Surrogate-model predictions

Formula; Case; Functional; Binding energy (positive if they attract) (between neutral defects) [eV]
ferroelectric orthorhombic HfO2; (Cu_{i} + Na_{i}) complex; estimated HSE06 hybrid DFT; 1.48